Predictions of a model fitted to DFT.

ML-r2SCAN meta-GGA gives C5H4O4N2 in P21 a r2SCAN electronic dielectric constant of 2.99.
ML-r2SCAN meta-GGA predicts that BeSrNiSb2 in P3m1 has a bulk modulus B_0 of 60 GPa.
ML-r²SCAN+rVV10 with HSE06 band edges gives a lithium dopant on a magnesium site (Li_Mg) in ordered Mg0.4Zn0.6Se in I-4m2 (in the growth that favours it most) (remark: further charges may be stable) a defect formation energy at mid-gap of 0.07 eV.
ML-r²SCAN+rVV10 predicts that Cl6 Cs2 Ga1 K1 in Fm-3m has an estimated energy gap of 4.20 eV.
ML-r²SCAN+rVV10 and HSE06 gives CuC6H8O4·2H2O in P-1 a static ε_r of 3.87.
ML-r2SCAN meta-GGA gives the (10-17) surface plane of Gd2 Sb1 Te1 in R-3m a specific surface energy of 0.74 J/m^2.
ML-RPBE gives the (100) surface of LaAuBi in F-43m an OOH adsorption energy (RPBE) of 2.58 eV.
ML-r2SCAN meta-GGA predicts that B1 Ba5 O11 Rh2 in Pnma has a ΔE_f of -2.35 eV per atom.
ML-r²SCAN with HSE06's shift gives amorphous calcium silicon oxide (Si/(Ca+Si) = 0.17) (remark: a learned potential made the glass; this method failed a lab check) an estimated Tauc gap of 4.90 eV.
ML-r²SCAN+rVV10 gives Ca1 Se6 Sn4 Te1 in R-3m a ΔE_f of -0.66 eV per atom.
an ML model of a dielectric-dependent hybrid + spin-orbit coupling predicts that β-Al1.25In0.5Ga0.25O3/β-Al1.5In0.25Ga0.25O3 on β-Al1.25In0.5Ga0.25O3(−201) (remark: this method failed a lab check) has a valence band offset ΔE_v (positive if lower in the second layer) of 0.29 eV.
ML-r²SCAN+rVV10 gives pentatitanium trisilicide (10-10)/barium stannate (110) (remark: this method failed a lab check) an ideal work of separation of 4.02 J/m^2.